Machine-learning estimates, not calculations

{"formula": "3C-SiC", "sg": "F-43m", "case": "S at a C site next to interstitial Cl", "xc": "surrogate HSE06", "remark": "shallow levels aren't counted", "location of ε(+3/+1) above the valence band edge [eV]": 0.94}
{"formula": "wurtzite AlN", "sg": "P63mc", "case": "single Li atom replacing Al and an interstitial Co atom side by side", "xc": "ML-HSE06", "remark": "shallow levels aren't counted", "transition level above valence band (+1/0) [eV]": 1.51}